1T-TaS2/1L TiS3 by ML-r2SCAN+rVV10 with HSE06 band edges (remark: this method failed a lab check) => electron barrier 0.59 eV
scheelite-type CaWO4 (001) with a cubic FeNi3 (111) overlayer by ML-r2SCAN+rVV10 with HSE06 band edges (remark: this method failed a lab check) => electron barrier 1.18 eV